ML estimates for known or invented materials (not simulated directly):

According to ML-r2SCAN with HSE06 band edges, fluorine on the oxygen site (F_{O}) in BiVO4 (space group I41/a, tetragonal) (remark: further charges may be stable) has a (+/0) defect level above the top of the valence band of 2.15 eV.